Surrogate-model predictions

ML-estimated r2SCAN+rVV10 run on Ga(010) on V2C(110) (ζ-Fe2N structure) (remark: this method has passed no lab check, and failed one on pairs that react) finished: work of separation = 3.29 J/m²
ML-estimated r2SCAN+rVV10 run on YH₂(110) grown on Bi₂TeO₆(010) (remark: this method failed a lab check: work of separation) finished: work of separation = 3.47 J/m²
ML-estimated r2SCAN+rVV10 run on Pm-3m SrHg(110) on Pnma SrHfO3(010) (remark: this method failed a lab check: work of separation) finished: work of separation = 1.15 J/m²
ML-estimated r2SCAN+rVV10 run on PdCu₃(100) grown on BaNb₄O₆(100) finished: work of separation = 2.64 J/m²
ML-estimated r2SCAN+rVV10 run on Na₂PtO₂(011) grown on GaGeTe(0001) finished: work of separation = 0.39 J/m²
ML-estimated r2SCAN+rVV10 run on AlSb(110) grown on CdCN₂(011̄2) finished: work of separation = 0.57 J/m²
ML-estimated r2SCAN+rVV10 run on Ti₂GaN(0001) grown on Cu₃Al(100) finished: work of separation = 4.31 J/m²
ML-estimated r2SCAN+rVV10 run on ZrSi₂(021) grown on hexagonal C(0001) finished: work of separation = 0.35 J/m²
ML-estimated r2SCAN+rVV10 run on film of Y(0001) on lithium niobate-structured LiTaO₃(112̄0) (remark: this method failed a lab check: a work of adhesion's change between two substrates) finished: work of separation = 2.36 J/m²
ML-estimated r2SCAN+rVV10 run on P63/mmc Lu(0001) on C2/m TaSb2(10-1) finished: work of separation = 2.45 J/m²
ML-estimated r2SCAN+rVV10 run on Zr₉S₂(001) grown on LaP(100) (remark: this method failed a lab check: work of separation) finished: work of separation = 1.95 J/m²
ML-estimated r2SCAN+rVV10 run on tetragonal YSi₂(001) grown on Sr₂Nb₅O₉(001) finished: work of separation = 1.46 J/m²
ML-estimated r2SCAN+rVV10 run on NaRhO₂(0001) grown on SnSe(100) (Pnma) finished: work of separation = 0.65 J/m²
ML-estimated r2SCAN+rVV10 run on trigonal La₂O₃(0001) grown on LaBr₃(101̄0) finished: work of separation = 0.46 J/m²
ML-estimated r2SCAN+rVV10 run on Fm-3m HfN(100) on R-3m Y2C(10-14) finished: work of separation = 2.09 J/m²
ML-estimated r2SCAN+rVV10 run on HfRu(110) grown on Sr₃BiN(110) (remark: this method failed a lab check: work of separation) finished: work of separation = 1.03 J/m²
ML-estimated r2SCAN+rVV10 run on Im-3m W(111) on P63/mmc Ti2AlC(0001) finished: work of separation = 4.32 J/m²
ML-estimated r2SCAN+rVV10 run on BeTe(111)B grown on RbDyS₂(0001) finished: work of separation = 0.46 J/m²
ML-estimated r2SCAN+rVV10 run on LaSe(100) grown on Ag₂ZnSnS₄(001) (remark: this method failed a lab check: work of separation) finished: work of separation = 1.5 J/m²
ML-estimated r2SCAN+rVV10 run on F-43m CdTe(111)A on I4/mcm CsN3(110) finished: work of separation = 0.1 J/m²
ML-estimated r2SCAN+rVV10 run on TaAs₂(101̄) grown on MgBr₂(0001) (remark: this method failed a lab check: work of separation) finished: work of separation = 0.21 J/m²
ML-estimated r2SCAN+rVV10 run on NbAu₂(101̄0) grown on Rb₂O(100) (remark: this method failed a lab check: work of separation) finished: work of separation = 0.81 J/m²
ML-estimated r2SCAN+rVV10 run on SrPd₂(110) grown on PrCd(110) finished: work of separation = 2.5 J/m²
ML-estimated r2SCAN+rVV10 run on CaAg(001) grown on La₂O₂S(0001) (remark: this method failed a lab check: work of separation) finished: work of separation = 0.86 J/m²
ML-estimated r2SCAN+rVV10 run on Ni₃Se₂(101̄1) grown on CaZn₂P₂(0001) (remark: this method failed a lab check: work of separation) finished: work of separation = 0.61 J/m²
ML-estimated r2SCAN+rVV10 run on hexagonal ZnS(101̄0) [4H polytype] grown on KMgF₃(100) finished: work of separation = 0.44 J/m²
ML-estimated r2SCAN+rVV10 run on Ti₂C(100) grown on MgSe(100) (remark: this method failed a lab check: work of separation) finished: work of separation = 1.16 J/m²
ML-estimated r2SCAN+rVV10 run on I4/mmm TiAl3(112) on Cmcm NbB(010) finished: work of separation = 3.96 J/m²
ML-estimated r2SCAN+rVV10 run on Pm-3m TmTl(110) on P42/mnm MoO2(100) finished: work of separation = 2.38 J/m²
ML-estimated r2SCAN+rVV10 run on ZrNi₃(101̄0) grown on Pr(0001) finished: work of separation = 3.24 J/m²
ML-estimated r2SCAN+rVV10 run on Rh(110) grown on HfB₂(112̄0) finished: work of separation = 5.13 J/m²
ML-estimated r2SCAN+rVV10 run on P4/mmm PdHg(101) on Fm-3m Li3Sb(100) (remark: this method failed a lab check: work of separation) finished: work of separation = 1.1 J/m²